| Formula | Space group | System | Theory | Remark | Result |
|---|---|---|---|---|---|
| thallium gallium aluminum arsenide TlGaAl2As4 | I-42m, #121 | hydrogen interstitial | ML-HSE06 | further charges may be stable | acceptor ionization energy (-/0) 1.03 eV |
| Si0.59375Ge0.40625/Si0.09375Ge0.90625 heterojunction, strained to GaP0.6875Sb0.3125 (001) | - | - | ML-HSE06 + spin-orbit coupling | this method failed a lab check | valence-band offset (Si0.59375Ge0.40625 minus Si0.09375Ge0.90625) -0.34 eV |